Throughout this document, values are a machine-learned model's estimates of what the named functional would produce, not calculations or measurements. Some random noise has been added.

Question: For the nearest-neighbour pair of Te on the F sublattice and the As_F substitutional defect in CaF2 (Fm-3m), what is the binding energy (separated minus paired, all defects neutral) in ML-HSE06? Answer: about 2.2 eV.
For reference, the ML-HSE06 complex binding energy (sum of the two neutral formation energies minus that of the neutral pair) for the nearest-neighbour pair of the Hf_N substitutional defect and one Mn atom in place of a host N atom in orthorhombic Si2N2O is 1.5 eV.
The table lists the ML-HSE06 binding energy (neutral pair relative to its separate neutral parts, positive if bound) for a defect pair in rhombohedral LaAlO3 with F at an interstitial site next to substitutional Br on the O site as 3.87 eV.
For an interstitial Ti atom immediately neighbouring an interstitial Ti atom in zinc-blende ZnTe, the pair dissociation energy (energy needed to split the neutral pair into isolated neutral defects) at the ML-HSE06 level of theory is 1.06 eV.
Here the binding energy (drop in energy from two distant neutral defects to one neutral pair) for an interstitial O atom and Si at a site normally held by O side by side in Cu2O (Pn-3m) is given by ML-HSE06 as 1.72 eV.
If ML-HSE06 is used for a pair of adjacent defects in ZnTe comprising P substituting for Te and vanadium at an interstitial site, the resulting binding energy (drop in energy from two distant neutral defects to one neutral pair) is 2.2 eV.
We report the ML-HSE06 neutral complex binding energy for monolayer WS2 containing the Y-on-W substitution and one Mo atom adsorbed on the sheet as nearest neighbours as about 2.0 eV.
With exchange and correlation described by ML-HSE06, the pair binding energy (neutral charge states, negative if unbound) for a complex of the V_Si defect and Ti on the Si sublattice at nearest-neighbour separation in Si2N2O (Cmc21) is 3.13 eV.
